Output of a DFT surrogate for materials that may not exist:

ML-r2SCAN predicts that a-(ZnO)0.783(SiO2)0.159(In2O3)0.058 (remark: a learned potential made the glass) has a static dielectric constant of 11.5.
ML-r2SCAN+rVV10 predicts that Na3Ca2Br7 in I4/mmm has an E_f of -2.02 eV per atom.